Surrogate-model predictions

Formula  Theory  Work of separation [J/m²]
tetragonal MoSi₂ (001) on a tetragonal TiGa₃ (001) substrate  ML-estimated r2SCAN+rVV10  3.15
Fddd RuAl2(001) on F-43m ZnSe(111)B  ML-estimated r2SCAN+rVV10  1.08